{"formula": "NpP2S6", "sg": "P42/m", "xc": "ML-r²SCAN+rVV10 shifted to the HSE06 gap", "birefringence at 589 nm": 0.37}